Predictions of a model fitted to DFT for known or invented materials.

With ML-r2SCAN+rVV10 with HSE06 band edges, we obtain for monolayer GaTe on NiSi2(110) (remark: this method failed a lab check) a barrier height ΦBn of 0.86 eV.
Calculations on ML GaSe contacted by Ta (111) with ML-r2SCAN+rVV10 with HSE06 band edges (remark: this method failed a lab check) yield a barrier height ΦBn of 1.78 eV.
Calculations on monolayer MoTe2 on MoSi2(110) with ML-r2SCAN+rVV10 with HSE06 band edges (remark: this method failed a lab check) yield a barrier height ΦBn of 0.51 eV.
Calculations on ML GaTe contacted by CoSi2 (110) with ML-r2SCAN+rVV10 with HSE06 band edges (remark: this method failed a lab check) yield a barrier height ΦBn of 0.64 eV.
Calculations on monolayer GaSe on Ni(100) with ML-r2SCAN+rVV10 with HSE06 band edges (remark: this method failed a lab check) yield a barrier height ΦBn of 0.94 eV.
With ML-r2SCAN+rVV10 with HSE06 band edges, we obtain for ML GeSe contacted by Co (0001) (remark: this method failed a lab check) a barrier height ΦBn of 0.98 eV.
With ML-r2SCAN+rVV10 with HSE06 band edges, we obtain for ML WS2 contacted by Mg (10-10) (remark: this method failed a lab check) a barrier height ΦBn of 0.39 eV.
Calculations on ML GaSe contacted by PdTe2 with ML-r2SCAN+rVV10 with HSE06 band edges (remark: this method failed a lab check) yield a barrier height ΦBn of 1.32 eV.
With ML-r2SCAN+rVV10 with HSE06 band edges, we obtain for ML TiS3 contacted by Cu (111) (remark: this method failed a lab check) a barrier height ΦBn of 0.19 eV.
With ML-r2SCAN+rVV10 with HSE06 band edges, we obtain for ML PdS2 contacted by Rh (100) (remark: this method failed a lab check) a barrier height ΦBn of 0.78 eV.
With ML-r2SCAN+rVV10 with HSE06 band edges, we obtain for ML TiS3 contacted by Pt (111) (remark: this method failed a lab check) a barrier height ΦBn of 0.24 eV.
With ML-r2SCAN+rVV10 with HSE06 band edges, we obtain for monolayer InSe on AuAl2(111) (remark: this method failed a lab check) a barrier height ΦBn of 0.19 eV.
With ML-r2SCAN+rVV10 with HSE06 band edges, we obtain for monolayer HfS2 on Nb(110) (remark: this method failed a lab check) a barrier height ΦBn of 0.44 eV.
With ML-r2SCAN+rVV10 with HSE06 band edges, we obtain for ML WSSe (Se side down) contacted by TiS2 (remark: this method failed a lab check) a barrier height ΦBn of 2.02 eV.
With ML-r2SCAN+rVV10 with HSE06 band edges, we obtain for ML BiOCl contacted by IrO2 (110) (remark: this method failed a lab check) a barrier height ΦBn of 0.33 eV.
With ML-r2SCAN+rVV10 with HSE06 band edges, we obtain for ML MoSi2N4 contacted by Bi (0001) (remark: this method failed a lab check) a barrier height ΦBn of 0.30 eV.
With ML-r2SCAN+rVV10 with HSE06 band edges, we obtain for ML BiOI contacted by Ga (010) (remark: this method failed a lab check) a barrier height ΦBn of -0.36 eV.
With ML-r2SCAN+rVV10 with HSE06 band edges, we obtain for ML WS2 contacted by NiTe2 (remark: this method failed a lab check) a barrier height ΦBn of 0.84 eV.
With ML-r2SCAN+rVV10 with HSE06 band edges, we obtain for ML BiOCl contacted by AuAl2 (111) (remark: this method failed a lab check) a barrier height ΦBn of -0.37 eV.
Calculations on ML h-BN contacted by IrTe2 with ML-r2SCAN+rVV10 with HSE06 band edges (remark: this method failed a lab check) yield a barrier height ΦBn of 3.79 eV.
Calculations on ML PtS2 contacted by ZrSiS with ML-r2SCAN+rVV10 with HSE06 band edges (remark: this method failed a lab check) yield a barrier height ΦBn of 0.72 eV.
With ML-r2SCAN+rVV10 with HSE06 band edges, we obtain for ML MoSe2 contacted by Ir (110) (remark: this method failed a lab check) a barrier height ΦBn of 0.89 eV.
Calculations on ML ZrSe3 contacted by Al (111) with ML-r2SCAN+rVV10 with HSE06 band edges (remark: this method failed a lab check) yield a barrier height ΦBn of 0.32 eV.
Calculations on ML WS2 contacted by CoSi2 (111) with ML-r2SCAN+rVV10 with HSE06 band edges (remark: this method failed a lab check) yield a barrier height ΦBn of 1.32 eV.
With ML-r2SCAN+rVV10 with HSE06 band edges, we obtain for ML WSSe (S side down) contacted by Ag (111) (remark: this method failed a lab check) a barrier height ΦBn of 0.33 eV.
Calculations on ML SnSe contacted by Cr (110) with ML-r2SCAN+rVV10 with HSE06 band edges (remark: this method failed a lab check) yield a barrier height ΦBn of 0.78 eV.
Calculations on monolayer GaTe on RhTe2 with ML-r2SCAN+rVV10 with HSE06 band edges (remark: this method failed a lab check) yield a barrier height ΦBn of 1.07 eV.
Calculations on ML BiOI contacted by ZrSiS with ML-r2SCAN+rVV10 with HSE06 band edges (remark: this method failed a lab check) yield a barrier height ΦBn of 0.03 eV.
With ML-r2SCAN+rVV10 with HSE06 band edges, we obtain for monolayer ZrSe3 on Pt(111) (remark: this method failed a lab check) a barrier height ΦBn of 0.33 eV.
Calculations on ML ZrS3 contacted by ZrC (100) with ML-r2SCAN+rVV10 with HSE06 band edges (remark: this method failed a lab check) yield a barrier height ΦBn of 0.02 eV.
With ML-r2SCAN+rVV10 with HSE06 band edges, we obtain for ML MoS2 contacted by Nb (110) (remark: this method failed a lab check) a barrier height ΦBn of 0.80 eV.
With ML-r2SCAN+rVV10 with HSE06 band edges, we obtain for ML SnSe2 contacted by Fe (110) (remark: this method failed a lab check) a barrier height ΦBn of 0.38 eV.